Neither calculated nor measured, every value below is a machine-learned model's estimate of what the named method would find. Some random noise has been added.

Here the segregation energy per dopant atom for In at a site normally held by Ge placed at the Au-on-Ge(111) interface (remark: an idealized interface) is given by surrogate r2SCAN as -0.7 eV.
Note that the surrogate r2SCAN segregation energy per dopant atom for the Au2Ga (relaxed from COD 1510410)/Ge(001) heterointerface hosting the Na interstitial (remark: an idealized interface) is -1.6 eV.
Turning to the ScPt/SiGe(001) interface with the Ga-on-Si substitution (remark: an idealized interface), the surrogate r2SCAN best-site segregation energy (interface minus semiconductor interior) amounts to about -0.9 eV.
The surrogate r2SCAN data give the segregation energy (minimum dopant energy over interface sites minus its energy within the semiconductor) for S on a host lattice site sitting between the Ti5Sn3 film and the Si(001) surface (remark: an idealized interface) as -3.5 eV.
At the surrogate r2SCAN level, the best-site segregation energy for In on the Si sublattice at the interface that Si(001) forms with amorphous SnO2 (remark: an idealized interface; a learned potential made the glass) is 0.26 eV.
The surrogate r2SCAN number for the dopant segregation energy (best interface site relative to the semiconductor interior, negative if the interface is preferred) of a substitutional Sn atom at the interface of Si(111) with an overlayer of V3Ge (relaxed from COD 1538974) (remark: an idealized interface) is -0.14 eV.
Property: minimum segregation energy (interface minus semiconductor interior, at the most favourable site); system: a single Cr interstitial at the buried interface of LaGe-covered SiGe(110) (remark: an idealized interface); surrogate r2SCAN value: about -1.3 eV.
The surrogate r2SCAN value of the energy of segregation (dopant at the optimal interface site minus dopant in the semiconductor) for one P atom in place of a host Ge atom at the Ni3Ge/Ge(001) interface (remark: an idealized interface) is -1.36 eV.
The surrogate r2SCAN functional places the segregation energy (minimum dopant energy over interface sites minus its energy within the semiconductor) for one Cu atom in an interstitial position at the interface of SiGe(001) with an overlayer of Yb3Ge5 (remark: an idealized interface) at -2.3 eV.
The surrogate r2SCAN result for the segregation energy (energy change on moving the dopant from inside the semiconductor to its most stable interface site) of Se occupying one Si site where W (bcc) meets Si(001) (remark: an idealized interface) is about -2.02 eV.
For the S_Si substitutional defect at the interface of Si(111) with an overlayer of Zr2Cu (remark: an idealized interface), we find the surrogate r2SCAN interface segregation energy to be -2.6 eV.
In this work, the dopant segregation energy (positive if the dopant prefers the semiconductor interior to every interface site) for a substitutional Si atom at the plane of contact between TiGe2 and Ge(111) (remark: an idealized interface) at the surrogate r2SCAN level is -0.2 eV.
Estimated energy of segregation (dopant at the optimal interface site minus dopant in the semiconductor) for C49-TiSi2 on Ge(110) with substitutional Sb on the Ge site at the interface (remark: an idealized interface) (surrogate r2SCAN): -1.59 eV.
For the Ni interstitial at the plane of contact between PtGe (MnP type) and Si(001) (remark: an idealized interface), surrogate r2SCAN gives the segregation energy (negative when the best interface site is more stable than a site inside the semiconductor) as -1.34 eV.
The value we adopt for the surrogate r2SCAN bulk-to-interface transfer energy (dopant energy at the best interface site minus that in the semiconductor) of a single Li interstitial at the interface between IrO2 (rutile type) and Si(110) (remark: an idealized interface) is -0.90 eV.
The interfacial segregation energy obtained with surrogate r2SCAN for Ru on Ge(110) with substitutional P on the Ge site at the interface (remark: an idealized interface) is -1.7 eV.
The surrogate r2SCAN functional places the segregation energy (energy change on moving the dopant from inside the semiconductor to its most stable interface site) for Ta on Ge(111) with one N atom in an interstitial position at the interface (remark: an idealized interface) at about -5.2 eV.
Our surrogate r2SCAN estimate of the dopant segregation energy (best interface site relative to the semiconductor interior, negative if the interface is preferred) for NbN (rock salt) on Si(001) with C on a host lattice site at the interface (remark: an idealized interface) is -0.40 eV.
